Surrogate-model predictions for real and hypothetical materials

## Co3Ir (001) (No. 63)
ML-RPBE results
E_ads(S) from RPBE: -1.81 eV

## Hf2NiO7Te (No. 4), Te-on-Ni antisite defect, under the most favorable growth conditions for the defect
ML-r2SCAN with HSE06 band edges results
remark: further charges may be stable
midgap formation energy: 2.15 eV

## ZrNi2Ga contact on 3C-SiC(001)
ML-r2SCAN results
γ_int: 1.31 J/m²

## Mo4Ti2C5 (No. 166)
ML-r2SCAN results
bulk modulus B: 303 GPa